# Estimates from a network trained on simulations for materials that may not exist

[ML-HSE06] Ti₂CaO₅ (Cmcm, No. 63): predicted energy band gap = 4.3 eV
[ML-r²SCAN with HSE06 band edges] gallium(III) oxide (Ga₂O₃) (C2/m, No. 12), Fe_Ga, in the growth that favours it most (remark: further charges may be stable): formation energy (EF = Eg/2) = 0.3 eV
[ML-HSE06] BaPbGe₂Br₈ (P1̄, No. 2): predicted energy band gap = 3.5 eV
[ML-r²SCAN] Cu₇MoV₆ (Cmmm, No. 65), (100) surface plane: specific surface energy = 2.2 J/m2
[ML-r²SCAN+rVV10 with HSE06 band edges] orthorhombic SnS(100) on top of trigonal CaMg₂As₂(0001): valence band offset Ev(film) − Ev(substrate) = -0.5 eV
[ML-r²SCAN] Al2Si3 (P63/mmc), neutral Al vacancy, Al-rich: E_form = 0.9 eV
[ML-r²SCAN] sodium trioxovanadate(V) (NaVO₃) (Pnma, No. 62): ε_inf = 3.2
[ML-r²SCAN with HSE06 band edges] Al₂CaSe₄ (Fddd, No. 70), Ca_Al (remark: further charges may be stable): trap level Et − Ev (-/0) = 0.9 eV
[ML-HSE06] Cs2MnO3 (R-3c) (remark: without LO-TO splitting): top zone-centre optical mode = 797 cm-1
[an ML model of a dielectric-dependent hybrid + SOC] β-Ga₂O₃/β-(In₀.₂₅Ga₀.₇₅)₂O₃ heterojunction, coherently strained to (010)-oriented β-Ga₂O₃ (remark: this method failed a lab check): conduction band offset Ec(second layer) − Ec(first layer) = -0.5 eV
[ML-r²SCAN] ErSiIn (Pnma, No. 62), (010) surface plane: E_vac − EF = 4.1 eV
[an ML model of a dielectric-dependent hybrid + SOC] PbHf0.25Sn0.75O3/NaNbO3 on SrTiO3(001) (remark: this method failed a lab check): conduction band offset Ec(second layer) − Ec(first layer) = -0.7 eV
[ML-r²SCAN] Cu₃Al/a-HfO₂ (remark: a learned potential made the glass): unrelaxed interfacial separation energy per unit area = 1.6 J/m2
[ML-r²SCAN with HSE06 band edges] Nb₃Ga₂ deposited on AlGaAs₂(001) (remark: this method failed a lab check): Schottky barrier to the conduction band = 0.9 eV
[ML-r²SCAN+U] W₂ScFeO₈ (P1̄, No. 2): electron band mass = 5 m_e
[ML-r²SCAN+rVV10 with HSE06 band edges] trigonal Zr₅Te₆(101̄0) contact to hexagonal BN(0001) (remark: this method failed a lab check): Schottky barrier to the conduction band = 2.8 eV
[ML-r²SCAN+rVV10 with HSE06 band edges] P213 RhSi(111) on Fm-3m BaF2(111) (remark: this method failed a lab check): Schottky barrier to the conduction band = 3.1 eV
[ML-r²SCAN+rVV10 with HSE06 band edges] orthorhombic RbO(001) on top of cubic CdTe(110): valence band offset Ev(film) − Ev(substrate) = 0.8 eV
[ML-r²SCAN+rVV10, with HSE06's ε∞] ZrMn2Sn2S2O16 (I-42m): low-frequency dielectric constant = 13
[ML-r²SCAN0] Ca(BrO₃)₂·H₂O (P2₁/c, No. 14): ε_inf = 2.6
[ML-r²SCANh] Ga2TiO5 (Cmcm): ε_inf = 4.2
[ML-r²SCAN+rVV10] α-Co₂Si(100) deposited on rhombohedral MgPdF₆(011̄2) (remark: this method failed a lab check): ideal work of separation = 2.8 J/m2
[ML-r²SCAN+rVV10] CuAu(101) on MnP-structured NiGe(011) (remark: this method failed a lab check): ideal work of separation = 2.2 J/m2
[ML-r²SCAN] Bi₂PdY₃ (Pnma, No. 62): B0 = 65 GPa